Throughout this document, values are a machine-learned model's estimates of what the named functional would produce, not calculations or measurements. Some random noise has been added.

Modelling the nearest-neighbour configuration of interstitial B and Pt at a site normally held by Cu in cuprite Cu2O with ML-HSE06, one finds that the pair binding energy (energy of the isolated neutral defects minus that of the neutral pair) is 1.6 eV.
With the ML-HSE06 functional, the defect-pair binding energy for Y on the Si sublattice and a single P atom replacing C in adjacent positions in the SiC (P63mc) lattice (remark: all defects neutral) works out to about 2.34 eV.
For the neutral-state binding energy of one S atom in place of a host O atom in the first coordination shell of O at an interstitial site in rutile GeO2, ML-HSE06 yields 0.4 eV.
Property: complex binding energy (sum of the two neutral formation energies minus that of the neutral pair); system: the Co_i defect adjacent to an extra Cu atom between lattice sites in bulk 2H-WS2; ML-HSE06 value: 0.7 eV.
The neutral complex binding energy that ML-HSE06 assigns to an adsorbed Ti atom in the first coordination shell of an added C atom on top of the layer in monolayer MoS2 is about 1.6 eV.
